# Surrogate-model predictions for known or invented materials (not first-principles results)

Li4CO4 (P-1) was studied in ML-r2SCAN+SOC, where its linear spin-splitting coefficient for holes equals 0.0000 eV Å.

Within ML-DFT-r2SCAN, Zr8CrPd3Pt4 (Immm) is found to have a N(E_F) including spin-orbit coupling of 0.76 per eV per atom.